Estimated by a model fitted to DFT

{"compound": "zinc-blende GaAs", "system": "Be on Ga's site next to interstitial Na", "method": "ML-estimated HSE06", "pair binding energy at total charge 0 [eV]": 0.34}
{"compound": "HfO2", "system": "interstitial Pd in the +4 charge state, monoclinic", "method": "ML-HSE06", "long-range migration barrier [eV]": 3.67}
{"compound": "bulk 2H-WSe2", "system": "Ti at a site normally held by W adjacent to Hf at a site normally held by W", "method": "estimated HSE06", "binding energy with the Fermi level at mid-gap [eV]": -0.38}
{"compound": "quartz (SiO2)", "space_group": "P3221", "system": "Be_Si-P_Si pair", "method": "ML-estimated HSE06", "binding energy (positive if they attract) (Be_Si(-2) + P_Si(+1) → Be_Si–P_Si(-1)) [eV]": 2.49}
{"compound": "cubic In2O3", "system": "nearest-neighbor pair of substitutional Re on the In sublattice and B substituting for In", "method": "ML-HSE06", "binding energy (positive if they attract) (B_In(0) + Re_In(+3) → B_In–Re_In(+3)) [eV]": 0.65}
{"compound": "hexagonal La2O3", "system": "one Cl atom in an interstitial position in the first coordination shell of Cu at a site normally held by La", "method": "ML-estimated HSE06", "reaction energy gain for Cu_La(0) + Cl_i(+1) → Cu_La–Cl_i(+1) [eV]": 1.2}
{"compound": "α-Al2O3", "system": "Cu interstitial beside a Cl atom occupying an O site", "method": "ML-predicted HSE06", "binding energy associated with Cl_O(+1) + Cu_i(+1) → Cl_O–Cu_i(+2) [eV]": -0.01}
{"compound": "4H-SiC", "space_group": "P63mc", "system": "Be on Si's site next to vanadium (V, which isn't a vacancy) on Si's site", "method": "ML-estimated DFT-HSE06", "complex binding energy (positive means attraction) for neutral pair from neutral constituents [eV]": 1.45}
{"compound": "hexagonal GaN", "system": "B on Ga's site next to Cl on N's site", "method": "ML-HSE06", "binding energy (positive if they attract) (between neutral defects) [eV]": 1.26}
{"compound": "monoclinic ZrO2", "space_group": "P21/c", "system": "Ca on Zr's site next to interstitial Na", "method": "estimated HSE06", "remark": "shallow levels aren't counted", "thermodynamic +1/-1 level above the valence band [eV]": 1.08}
{"compound": "wurtzite AlN", "system": "Hf in place of one Al atom paired with an In atom occupying an Al site", "method": "surrogate HSE06", "binding energy when E_F lies at the conduction band's bottom [eV]": 0.45}
{"compound": "cubic BN", "system": "Sb on the B site next to an extra, interstitial Be atom", "method": "surrogate HSE06", "remark": "shallow levels aren't counted", "energy of the 0/-1 transition above the valence band top [eV]": 5.44}